Estimates for ideal, clean interfaces

formula, functional, remark, result
Pt2Si3(10-10) [P63/mmc]/ThRh3(100) [Pm-3m] interface, ML-estimated r2SCAN+rVV10, -, work of separation per unit area 4.78 J/m2
GaN(10-10) [P63mc]/RbNdO2(10-14) [R-3m] interface, ML-estimated r2SCAN+rVV10, -, work of separation per unit area 0.95 J/m2
PtTe(0001) [R-3m]/RuSb2(101) [Pnnm] interface, ML-estimated r2SCAN+rVV10, this method failed a lab check: work of separation, work of separation per unit area 1.09 J/m2
LaB6(111) [Pm-3m]/ZnFe2O4(111) [Fd-3m] interface, ML-estimated r2SCAN+rVV10, this method failed a lab check: work of separation, work of separation per unit area 1.63 J/m2
R-3m Bi(01-12) on P-6m2 MoP(0001), ML-estimated r2SCAN+rVV10, -, work of separation per unit area 3.35 J/m2
TaSi2(10-10) [P6422]/Al(100) [Fm-3m] interface, ML-estimated r2SCAN+rVV10, -, work of separation per unit area 2.77 J/m2
LaYO3(100) [Pnma]/PbTiO3(100) [P4mm] interface, ML-estimated r2SCAN+rVV10, -, work of separation per unit area 1.89 J/m2
Pt3Ge2(001) [Pnma]/MgI2(0001) [P-3m1] interface, ML-estimated r2SCAN+rVV10, this method failed a lab check: work of separation, work of separation per unit area 0.25 J/m2
Pm-3m HoRh(110) on I-42d CuGaSe2(110), ML-estimated r2SCAN+rVV10, this method failed a lab check: work of separation, work of separation per unit area 1.9 J/m2
YRh2(110) [Fd-3m]/Ni3P(100) [I-4] interface, ML-estimated r2SCAN+rVV10, -, work of separation per unit area 3.57 J/m2
FeSn(0001) [P6/mmm]/AlF3(0001) [R-3c] interface, ML-estimated r2SCAN+rVV10, this method failed a lab check: work of separation, work of separation per unit area 0.6 J/m2
Zr(0001)/TiB(210) stack, ML-estimated r2SCAN+rVV10, "this method has passed no lab check, and failed one on pairs that react", interface separation energy 3.82 J/m2
NbGa3(101) [I4/mmm]/TiO2(101) [P42/mnm] interface, ML-estimated r2SCAN+rVV10, this method failed a lab check: work of separation, work of separation per unit area 1.52 J/m2
Aem2 Ta3S2(010) on Cmcm ScGe2(021), ML-estimated r2SCAN+rVV10, -, work of separation per unit area 0.63 J/m2
ZrO2(001) [P42/nmc]/BeSe(110) [F-43m] interface, ML-estimated r2SCAN+rVV10, -, work of separation per unit area 1.51 J/m2
RuAl(111) [Pm-3m]/Ti5Te4(110) [I4/m] interface, ML-estimated r2SCAN+rVV10, -, work of separation per unit area 2.91 J/m2
I4/mcm Ta5Si3(211) on Pm-3m YbHg(110), ML-estimated r2SCAN+rVV10, -, work of separation per unit area 2.34 J/m2
Er(0001) [P63/mmc]/K2PtS2(001) [Immm] interface, ML-estimated r2SCAN+rVV10, this method failed a lab check: work of separation, work of separation per unit area 0.63 J/m2
Fm-3m KI(100) on P-43m Cu3NbSe4(100), ML-estimated r2SCAN+rVV10, -, work of separation per unit area 0.49 J/m2
Hf2Te(100) [C2/m]/TaTe2(20-1) [C2/m] interface, ML-estimated r2SCAN+rVV10, -, work of separation per unit area 1.15 J/m2
LaRh2(110) [Fd-3m]/NaHF2(11-20) [R-3m] interface, ML-estimated r2SCAN+rVV10, this method failed a lab check: work of separation, work of separation per unit area 0.71 J/m2
Ca(111) [Fm-3m]/CaMg2Bi2(0001) [P-3m1] interface, ML-estimated r2SCAN+rVV10, this method failed a lab check: work of separation, work of separation per unit area 0.94 J/m2
SiTe2(10-10) [P-3m1]/Cu3Al(001) [Pmmn] interface, ML-estimated r2SCAN+rVV10, -, work of separation per unit area 1.13 J/m2
YB2(10-11) [P6/mmm]/V2GaC(0001) [P63/mmc] interface, ML-estimated r2SCAN+rVV10, -, work of separation per unit area 3.73 J/m2
TiB2(10-11) [P6/mmm]/K(110) [Im-3m] interface, ML-estimated r2SCAN+rVV10, -, work of separation per unit area 1.07 J/m2
SiO2(001) [P41212]/TaON(100) [P21/c] interface, ML-estimated r2SCAN+rVV10, -, work of separation per unit area 2.97 J/m2
Fm-3m ZrN(100) on Pnma Ca3SiO(100), ML-estimated r2SCAN+rVV10, this method failed a lab check: work of separation, work of separation per unit area 0.85 J/m2
Ir2P(111) [Fm-3m]/CaTi2O4(001) [Cmcm] interface, ML-estimated r2SCAN+rVV10, -, work of separation per unit area 1.88 J/m2
LaZn5(0001) [P6/mmm]/Ag(111) [Fm-3m] interface, ML-estimated r2SCAN+rVV10, -, work of separation per unit area 2.25 J/m2
SrO2(001) [I4/mmm]/Al2O3(100) [C2/m] interface, ML-estimated r2SCAN+rVV10, -, work of separation per unit area 0.48 J/m2
Mo3Ga(110) [Pm-3n]/Pt(110) [Fm-3m] interface, ML-estimated r2SCAN+rVV10, -, work of separation per unit area 6.26 J/m2
Fe3C(010) [Pnma]/CoSn(0001) [P6/mmm] interface, ML-estimated r2SCAN+rVV10, -, work of separation per unit area 4.65 J/m2